Rough figures, taken from calculations and perturbed at random

approximate hybrid DFT (HSE06) gives substitutional C on the N site paired with substitutional Si on the Ga site (C(N)–Si(Ga)) in wurtzite gallium mononitride a binding energy (positive if they attract) (C_N(0) + Si_Ga(+1) → C_N–Si_Ga(+1)) of 0.22 eV.
approximate hybrid DFT (HSE06) gives Y on La's site next to Y on La's site in hexagonal La2O3 in P-3m1 a binding energy (positive if they attract) (Y_La(0) + Y_La(+1) → Y_La–Y_La(+1)) of 0.25 eV.